These calculated values have been blurred a little, so none is exact.

For Al2O3 with a largely disordered Ba3Mo metal gate, with 7 interfacial O atoms per nm² (remark: a learned potential made the glass; doubtful), the approximate r2SCAN with HSE06 band edges EF − Ev at the interface is about 5.98 eV.
[approximate r2SCAN+rVV10 with HSE06 band edges] The EF − Ev at the interface for InGaO3 (0001) contacted by WB2 (0001) (remark: this method failed a lab check: a barrier's change between two metals on one substrate) is 4.07 eV.
For Y2Au on InGaAs2(001) (remark: this method failed its lab check), approximate r2SCAN with HSE06 band edges gives the EF − Ev at the interface as 0.69 eV.
The table lists the approximate r2SCAN with HSE06 band edges EF − Ev at the interface for the VGe2/Ge (111) interface as 0.07 eV.
The EF − Ev at the interface that approximate r2SCAN+rVV10 with HSE06 band edges assigns to Mg2SiO4 (010) contacted by Mo (100) (remark: this method failed a lab check: a barrier's change between two metals on one substrate) is about 4.40 eV.
Applied to HfO2 with a Pb3Pt metal gate (remark: a learned potential made the glass; doubtful), approximate r2SCAN with HSE06 band edges gives the EF − Ev at the interface as 4.03 eV.
Our approximate r2SCAN with HSE06 band edges estimate of the EF − Ev at the interface for ZrSi on Si(110), with segregated Ga (remark: this method failed its lab check) is 1.07 eV.
